Estimated by a model fitted to DFT

Calculations on As on B's site next to F on As's site in cubic BAs in F-43m with ML-estimated HSE06 yield a binding energy (positive if they attract) (As_B(+1) + F_As(0) → As_B–F_As(+1)) of 2.65 eV.
Calculations on F on N's site next to interstitial N in wurtzite GaN in P63mc with ML-HSE06 yield a binding energy (positive if they attract) (Fermi level at mid-gap) of 1.64 eV.
With ML-predicted HSE06, we obtain for the Zn–K complex (Zn_Ti–K_i) in rutile TiO2 in P42/mnm a binding energy (positive if they attract) (Zn_Ti(-2) + K_i(+1) → Zn_Ti–K_i(-1)) of 0.35 eV.
Calculations on the C–P complex (C_Al–P_Al) in alpha-Al2O3 with ML-predicted HSE06 yield a binding energy (positive if they attract) (C_Al(-1) + P_Al(0) → C_Al–P_Al(-1)) of 2.86 eV.
With surrogate HSE06, we obtain for Cu on Ca's site next to interstitial C in CaF2 in Fm-3m a binding energy (positive if they attract) (Cu_Ca(-3) + C_i(-1) → Cu_Ca–C_i(-4)) of 0.17 eV.
Calculations on the In–N complex (In_Zr–N_O) in baddeleyite (ZrO2) with ML-estimated HSE06 yield a binding energy (positive if they attract) (In_Zr(-1) + N_O(+5) → In_Zr–N_O(+4)) of 1.61 eV.
With estimated HSE06, we obtain for Ba on Mg's site next to interstitial Cu in MgO in Fm-3m a binding energy (positive if they attract) (between neutral defects) of 0.29 eV.
Calculations on the In–Be complex (In_Hf–Be_i) in monoclinic HfO2 in P21/c with surrogate HSE06 yield a binding energy (positive if they attract) (Fermi level at the conduction band's bottom) of 0.07 eV.
With surrogate HSE06, we obtain for the Hf–Mn complex (Hf_Cu–Mn_Cu) in Cu2O in Pn-3m a binding energy (positive if they attract) (Hf_Cu(+1) + Mn_Cu(+1) → Hf_Cu–Mn_Cu(+2)) of -0.2 eV.
With estimated HSE06, we obtain for the S–Zr complex (S_O–Zr_Si) in HfSiO4 in I41/amd a binding energy (positive if they attract) (between neutral defects) of 0.23 eV.
With ML-HSE06, we obtain for Nb on Si's site next to interstitial Li in β-Si3N4 in P63/m a binding energy (positive if they attract) (Fermi level at mid-gap) of 0.09 eV.
Calculations on the P–Te complex (P_Ge–Te_Ge) in diamond-cubic Ge with estimated HSE06 yield a binding energy (positive if they attract) (P_Ge(+1) + Te_Ge(+2) + e⁻ → P_Ge–Te_Ge(+2)) of -0.26 eV.
With ML-estimated HSE06, we obtain for Ge on In's site next to interstitial Fe in InGaZnO4 in P2/m (an ordered alloy) a binding energy (positive if they attract) (Ge_In(+1) + Fe_i(+1) → Ge_In–Fe_i(+2)) of -0.21 eV.
With ML-predicted HSE06, we obtain for the As–O complex (As_C–O_i) in C in Fd-3m a binding energy (positive if they attract) (As_C(+1) + O_i(0) → As_C–O_i(+1)) of -0.16 eV.
Calculations on the Si–vacancy complex (Si_Ge–V_Si) in zinc-blende SiGe (an ordered alloy) with surrogate HSE06 yield a binding energy (positive if they attract) (Si_Ge(0) + v_Si(0) → Si_Ge–v_Si(0)) of 0.66 eV.
With estimated HSE06, we obtain for the Re–vacancy complex (Re_Zn–V_Zn) in cubic ZnSe a binding energy (positive if they attract) (Re_Zn(+1) + v_Zn(0) → Re_Zn–v_Zn(+1)) of 0.79 eV.
Calculations on the Sn–Co complex (Sn_Ga–Co_i) in zinc-blende GaAs with surrogate HSE06 yield a binding energy (positive if they attract) (Fermi level at the valence band's top) of -0.41 eV.
Calculations on the O–Ti complex (O_Si–Ti_Si) in diamond cubic Si in Fd-3m with estimated HSE06 yield a binding energy (positive if they attract) (O_Si(-1) + Ti_Si(0) → O_Si–Ti_Si(-1)) of 1.4 eV.
With estimated HSE06, we obtain for Sr on Ge's site next to Zn on Ge's site in rutile GeO2 in P42/mnm a binding energy (positive if they attract) (between neutral defects) of 1.64 eV.
Calculations on the Ag–I complex (Ag_In–I_P) in zinc-blende InP with ML-estimated HSE06 yield a binding energy (positive if they attract) (between neutral defects) of 3.35 eV.
With ML-HSE06, we obtain for S on O's site next to interstitial Be in cubic Sc2O3 in Ia-3 a binding energy (positive if they attract) (S_O(-1) + Be_i(0) → S_O–Be_i(-1)) of 0.55 eV.
Calculations on a defect pair of an O self-interstitial and interstitial vanadium in quartz (SiO2) in P3221 with ML-estimated HSE06 yield a binding energy (positive if they attract) (O_i(0) + vanadium_i(+2) → O_i–vanadium_i(+2)) of 0.97 eV.
Calculations on the Sr–Li complex (Sr_B–Li_i) in hexagonal BN with ML-estimated HSE06 yield a binding energy (positive if they attract) (Sr_B(-1) + Li_i(0) → Sr_B–Li_i(-1)) of 3.02 eV.
Calculations on the As–Ta complex (As_Te–Ta_Cd) in sphalerite-type CdTe with ML-predicted HSE06 yield a binding energy (positive if they attract) (As_Te(-1) + Ta_Cd(+1) → As_Te–Ta_Cd(0)) of 0.54 eV.
Calculations on the Ti–W complex (Ti_Mo–W_Mo) in 2H-MoS2 with surrogate HSE06 yield a binding energy (positive if they attract) (Fermi level at the valence band's top) of -0.13 eV.
Calculations on the Sc–C complex (Sc_C–C_i) in 4H-SiC in P63mc with surrogate HSE06 yield a binding energy (positive if they attract) (Fermi level at mid-gap) of 2.45 eV.
With estimated HSE06, we obtain for the Al–Se complex (Al_Si–Se_N) in sinoite (Si2N2O) a binding energy (positive if they attract) (Al_Si(-1) + Se_N(-1) → Al_Si–Se_N(-2)) of -0.46 eV.
With ML-estimated HSE06, we obtain for the Ga–F complex (Ga_O–F_i) in monoclinic Ga2O3 a binding energy (positive if they attract) (Ga_O(0) + F_i(-1) → Ga_O–F_i(-1)) of 0.94 eV.
Calculations on Ti on Ga's site next to a vacancy of Ga in zinc-blende GaP in F-43m with ML-predicted HSE06 yield a binding energy (positive if they attract) (Ti_Ga(+1) + v_Ga(-1) → Ti_Ga–v_Ga(0)) of 0.69 eV.
With ML-predicted HSE06, we obtain for the La–Ta complex (La_Sn–Ta_Sn) in rutile SnO2 in P42/mnm a binding energy (positive if they attract) (La_Sn(+1) + Ta_Sn(+1) → La_Sn–Ta_Sn(+2)) of 0.13 eV.
Calculations on Be on Zn's site next to interstitial N in ZnTe in F-43m with estimated HSE06 yield a binding energy (positive if they attract) (Be_Zn(0) + N_i(0) → Be_Zn–N_i(0)) of 0.4 eV.
Calculations on the Mo–Sn complex (Mo_Zn–Sn_Zn) in wurtzite ZnO with surrogate HSE06 yield a binding energy (positive if they attract) (Mo_Zn(+1) + Sn_Zn(+1) + e⁻ → Mo_Zn–Sn_Zn(+1)) of 0.23 eV.